Estimated by a model fitted to DFT

bixbyite In2O3 (Ia-3), interstitial Ni atom and the Be_In substitutional defect side by side / surrogate HSE06 / binding energy evaluated at the conduction band's bottom: 1.25 eV
HfZrO4 (Pc), La occupying one Zr site and the Cu_Hf substitutional defect on neighbouring sites, an ordered alloy / ML-HSE06 (remark: shallow levels aren't counted) / energy of the 0/-1 transition below the conduction band bottom: 4.56 eV
SiC (F-43m), vanadium migration by the interstitial mechanism, 3C, charge +3 / ML-estimated HSE06 / migration barrier: 3.06 eV
Al2O3 (C2/m), interstitial As atoms in charge state +1, θ-phase / surrogate HSE06 / migration barrier: 0.56 eV